Predictions of a model fitted to DFT for possibly hypothetical materials:

ML-HSE06 gives amorphous Ta0.79Ti0.21O1.458N0.625 (remark: a learned potential made the glass) an estimated gap with tail states of 3.14 eV. ML-r²SCAN predicts that LaOSe in I4_1/acd (temperature: 300) has a mean lattice thermal conductivity with one isotope of each element at 300 K by the Boltzmann equation in r2SCAN of 2.69 W/(m K). ML-r²SCAN gives amorphous Cu59La41 (remark: a learned potential made the glass) a density of 7.12 g/cm³. ML-r2SCAN+D3 predicts that amorphous As52Si11Se23S14 (remark: a learned potential made the glass) has an estimated gap without tail states of 1.67 eV. ML-r2SCAN+rVV10 gives Al3Sc(111) on B-ended AlB2(10−14) (aluminium diboride structure) (remark: this method failed a lab check) a work of separation of 2.42 J/m². ML-r²SCAN predicts that amorphous Si0.76Ca0.15Al0.09O0.571N0.822 (remark: a learned potential made the glass) has a static dielectric constant of 8.6. ML-HSE06 predicts that a substitutional N impurity at the O site in ZnSe2O5 in Pbcn (remark: further charges may be stable) has a transition level above valence band (0/-1) of 1.14 eV. ML-r2SCAN+rVV10 with HSE06 band edges gives orthorhombic SrRuO3(010) on top of cubic ZrO2(110), fit 2 (remark: this method failed a lab check) an electron barrier of 2.23 eV. ML-r²SCAN gives BaMg2Ag3 in Cmcm an energy of formation of -0.20 eV per atom. ML-r2SCAN, quasi-harmonic to first order gives Y4NiGa12 in Im-3m a mean linear thermal expansion at 300 K by r2SCAN of 15.3 10⁻⁶/K. ML-r2SCAN+rVV10 predicts that amorphous Zr66Ga19W15 oxide (remark: a learned potential made the glass) has a density of 5.68 g/cm³. ML-r2SCAN+rVV10 gives Hf2AlC in P6_3/mmc an estimated band gap of 0.00 eV.